ML estimates (not first-principles results)

| Crystal | Symmetry | System | Functional | Remark | Result |
|---|---|---|---|---|---|
| La5 Ni1 O16 Os3 | P-1 | - | ML-HSE06 hybrid DFT | - | predicted band gap 2.15 eV |
| Na2CdS2 | P3m1 | - | ML-r²SCAN+rVV10 | - | hole mass 1.45 m_e |
| Ru2B3/α-Ga2O3(11-20) interface | - | - | ML-r²SCAN with HSE06 band edges | this method failed a lab check | electron barrier 0.47 eV |
| non-crystalline Ga0.43In0.41Zr0.16O1.58 | - | - | ML-r²SCAN+rVV10 | a learned potential made the glass | density 5.96 g/cm³ |
| non-crystalline Ge0.26Sb0.42Se0.32 | - | - | ML-r²SCAN+rVV10 | a learned potential made the glass | Young's modulus 30.6 GPa |
| 1L h-BN/In(101) | - | - | ML-r²SCAN+rVV10 | - | unrelaxed work of separation 0.30 J/m² |
| cubic OsSi(100)/hexagonal InGaO3(10-12) | - | - | ML-r²SCAN+rVV10 with HSE06 band edges | - | valence offset (film less substrate) 3.25 eV |
| Ba1 Hf1 O8 P2 | C2/m | phosphorus vacancy hopping, ion charge: 2, path: the easiest | ML-r²SCAN on a learned potential's paths | - | migration barrier 2.06 eV |